A fitted model's guesses for materials that may not exist.

We ran ML-r2SCAN+rVV10 with HSE06 band edges on TiN(001) on LaPO4(010) (monazite structure) and found that its electron barrier is 2.21 eV. When CuAu(101) on HfGeO4(112) (scheelite structure) is calculated with ML-r2SCAN+rVV10 with HSE06 band edges, the electron barrier is 3.16 eV.